formula, symmetry, functional, electron effective mass along the c axis [mₑ]
K5Tb4Ge4O16F, "I-4, #82", ML-r²SCAN, 0.48
NiHfTeO6, P-31c, ML-r²SCAN+U, 0.68